Surrogate-model predictions

Crystal & Method & Remark & Work of separation [J/m2] \\
\hline
hexagonal NiSb(10-10) on MAX-phase V$_{2}$GaC(0001) & ML-r2SCAN+rVV10 & - & 3 \\
hexagonal NiSb(10-10) on orthorhombic CdP$_{2}$(010) & ML-r2SCAN+rVV10 & this method failed a lab check: work of separation & 0.8 \\
t-ZrO$_{2}$(100) on tetragonal Ba$_{2}$HfS$_{4}$(001) & ML-r2SCAN+rVV10 & - & 0.6 \\
D03 LaMg$_{3}$(111) on cubic Si(100) & ML-r2SCAN+rVV10 & this method failed a lab check: work of separation & 2.8 \\
orthorhombic Pt$_{3}$Ge$_{2}$(001) on monoclinic AlNbO$_{4}$(001) & ML-r2SCAN+rVV10 & this method failed a lab check: work of separation & 0.4 \\
cubic AlP(110) on rhombohedral GeSb$_{2}$Te$_{4}$(0001) & ML-r2SCAN+rVV10 & - & 0.3 \\
rutile-type IrO$_{2}$(101) on tetragonal ZnGa$_{2}$Se$_{4}$(100) & ML-r2SCAN+rVV10 & this method failed a lab check: work of separation & 0.6 \\
cubic RhSi(100) on cubic Mg$_{2}$Ge(110) & ML-r2SCAN+rVV10 & this method failed a lab check: work of separation & 1.9 \\
Fdd2 Y3Ge5(010) on I4/mcm Co2B(110) & ML-r2SCAN+rVV10 & - & 3.7 \\
hexagonal close-packed Lu(0001) on hexagonal Hf$_{5}$Ge$_{3}$(0001) & ML-r2SCAN+rVV10 & - & 2.9 \\
delafossite PtCoO$_{2}$(0001) on cubic ZnSe(110) & ML-r2SCAN+rVV10 & this method failed a lab check: work of separation & 2.6 \\
trigonal CaSb$_{2}$O$_{6}$(10-12) on tetragonal Ba$_{2}$OTe(001) & ML-r2SCAN+rVV10 & - & 1.1 \\
rhombohedral BaTiF$_{6}$(10-10) on cubic spinel ZnAl$_{2}$S$_{4}$(100) & ML-r2SCAN+rVV10 & - & 0.6 \\
P-4m2 HgCdTe2(100) [zincblende (110)] on P21/c Ag2SiS3(001) & ML-r2SCAN+rVV10 & - & 0.3 \\
Y$_{2}$Si$_{2}$O$_{7}$(111) (thortveitite type)/Ba(110) interface & ML-r2SCAN+rVV10 & this method failed a lab check: a work of adhesion's change between two substrates & 0.9 \\
cubic BAs(110) on tetragonal KInTe$_{2}$(100) & ML-r2SCAN+rVV10 & - & 0.5 \\